Machine-learning estimates for possibly hypothetical materials.

hafnium selenide (Hf8Se5) (P-4m2), (0 0 1) surface / ML-RPBE / RPBE adsorption energy of H: -0.1 eV
glassy 45La2O3–28Ta2O5–27Al2O3 (mol%) / ML-DFT (r2SCAN) (remark: a learned potential made the glass) / ε(0): 19